Within ML-HSE06 on a learned potential's paths, fluorine vacancy diffusion in PtK₂F₄ (P4/mmm) (ion charge: -1, path: the easiest) is found to have an activation energy for migration of 0.4 eV.